| Formula | Space group | Method | Result |
|---|---|---|---|
| ScSb6Zn5 | Cmmm | ML-r²SCAN | Drude plasma frequency 4.4 eV |
| MnB4O7 | Cmcm | ML-r²SCAN+U | average electron effective mass 13 m0 |